# Values estimated by a neural network for known or invented materials (not calculations)

When As₂Li₄S₄Te₃ (P2) is calculated with ML-DD-r2SCANH, the offset of the lowest direct gap above the band gap computed with DD-r²SCANH is 0.108 eV. When Ag6O(SO3)2 (R-3m) is calculated with ML-DD-r2SCANH with spin-orbit coupling, the offset of the lowest direct gap above the band gap computed with DD-r²SCANH is 0.028 eV. When Ag8TeSe6 (Pmn21) is calculated with ML-DD-r2SCANH with spin-orbit coupling, the offset of the lowest direct gap above the band gap computed with DD-r²SCANH is 0.063 eV. We ran ML-DD-r2SCANH with spin-orbit coupling on HgMgSr₂Te₄ (P1) and found that its offset of the lowest direct gap above the band gap computed with DD-r²SCANH is 0.019 eV. We ran ML-DD-r2SCANH with spin-orbit coupling on O₄Y₂ (P31m) and found that its offset of the lowest direct gap above the band gap computed with DD-r²SCANH is 0.138 eV. When Be₃GeHf₂O₁₅Te₂ (P312) is calculated with ML-DD-r2SCANH with spin-orbit coupling, the offset of the lowest direct gap above the band gap computed with DD-r²SCANH is 0.056 eV. We ran ML-DD-r2SCANH with spin-orbit coupling on ordered Mg₀.₅Zn₀.₅F₂ (Cmmm) and found that its offset of the lowest direct gap above the band gap computed with DD-r²SCANH is 0.079 eV. When ZnTiAs2O6 (Pm) is calculated with ML-DD-r2SCANH with spin-orbit coupling, the offset of the lowest direct gap above the band gap computed with DD-r²SCANH is 0.151 eV. When BHg₃O₇Ta (Pna2₁) is calculated with ML-DD-r2SCANH with spin-orbit coupling, the offset of the lowest direct gap above the band gap computed with DD-r²SCANH is 0.163 eV. We ran ML-DD-r2SCANH with spin-orbit coupling on normal spinel Al₂NiO₄ and found that its offset of the lowest direct gap above the band gap computed with DD-r²SCANH is 0.033 eV. We ran ML-DD-r2SCANH with spin-orbit coupling on B₁₆C₂Na₂Sn (C222₁) and found that its offset of the lowest direct gap above the band gap computed with DD-r²SCANH is 0.047 eV. When InO₂₄Sb₁₅ (P1) is calculated with ML-DD-r2SCANH with spin-orbit coupling, the offset of the lowest direct gap above the band gap computed with DD-r²SCANH is 0.075 eV. We ran ML-DD-r2SCANH with spin-orbit coupling on F₃FrK₂NbO₃Rb (I4mm) and found that its offset of the lowest direct gap above the band gap computed with DD-r²SCANH is 0.346 eV. We ran ML-DD-r2SCANH with spin-orbit coupling on ScY3O6 (Ibam) and found that its offset of the lowest direct gap above the band gap computed with DD-r²SCANH is 0.029 eV. When CdO₈Tc₂ (P3̄m1) is calculated with ML-DD-r2SCANH with spin-orbit coupling, the offset of the lowest direct gap above the band gap computed with DD-r²SCANH is 0.043 eV. When Bi₃InO₆ (P6₃mc) is calculated with ML-DD-r2SCANH with spin-orbit coupling, the offset of the lowest direct gap above the band gap computed with DD-r²SCANH is 0.070 eV. When S₃SbSc (Pnma) is calculated with ML-DD-r2SCANH with spin-orbit coupling, the offset of the lowest direct gap above the band gap computed with DD-r²SCANH is 0.064 eV. We ran ML-DD-r2SCANH with spin-orbit coupling on Pb5Ga6O14 (P21/c) and found that its offset of the lowest direct gap above the band gap computed with DD-r²SCANH is 0.035 eV. When MgZn2N2 (P-3m1) is calculated with ML-DD-r2SCANH with spin-orbit coupling, the offset of the lowest direct gap above the band gap computed with DD-r²SCANH is 0.003 eV. When ordered Cs₀.₅K₀.₅F (P6₃/mmc) is calculated with ML-DD-r2SCANH with spin-orbit coupling, the offset of the lowest direct gap above the band gap computed with DD-r²SCANH is 0.007 eV. When FIPb (P4/nmm) is calculated with ML-DD-r2SCANH with spin-orbit coupling, the offset of the lowest direct gap above the band gap computed with DD-r²SCANH is 0.016 eV. We ran ML-DD-r2SCANH with spin-orbit coupling on Cs10MoAs14O3SOs2 (P1) and found that its offset of the lowest direct gap above the band gap computed with DD-r²SCANH is 0.030 eV. We ran ML-DD-r2SCANH with spin-orbit coupling on C₉GeSi₈ (P3m1) and found that its offset of the lowest direct gap above the band gap computed with DD-r²SCANH is 1.505 eV. When Ca2OSe (I-42d) is calculated with ML-DD-r2SCANH with spin-orbit coupling, the offset of the lowest direct gap above the band gap computed with DD-r²SCANH is 0.011 eV. When Ga₄Li₃S₄Se₃ (P4₂/m) is calculated with ML-DD-r2SCANH with spin-orbit coupling, the offset of the lowest direct gap above the band gap computed with DD-r²SCANH is 0.083 eV. We ran ML-DD-r2SCANH on N₃NaSi₂ (Cmc2₁) and found that its offset of the lowest direct gap above the band gap computed with DD-r²SCANH is 0.285 eV. When HgSb2O6 (P-31m) is calculated with ML-DD-r2SCANH with spin-orbit coupling, the offset of the lowest direct gap above the band gap computed with DD-r²SCANH is 0.323 eV. When BaRh₂S₄ (Fd3̄m) is calculated with ML-DD-r2SCANH with spin-orbit coupling, the offset of the lowest direct gap above the band gap computed with DD-r²SCANH is 0.062 eV. When K₂Lu₄N₁₆OSi₉ (Cm) is calculated with ML-DD-r2SCANH with spin-orbit coupling, the offset of the lowest direct gap above the band gap computed with DD-r²SCANH is 0.249 eV. We ran ML-DD-r2SCANH with spin-orbit coupling on ordered P₂Se₁.₅S₁.₅ (Pmc2₁) and found that its offset of the lowest direct gap above the band gap computed with DD-r²SCANH is 0.061 eV. We ran ML-DD-r2SCANH with spin-orbit coupling on Br₃GeIn (R3c) and found that its offset of the lowest direct gap above the band gap computed with DD-r²SCANH is 0.025 eV. We ran ML-DD-r2SCANH with spin-orbit coupling on ordered Li₁.₅Rb₀.₅S (I4₁/a) and found that its offset of the lowest direct gap above the band gap computed with DD-r²SCANH is 0.013 eV.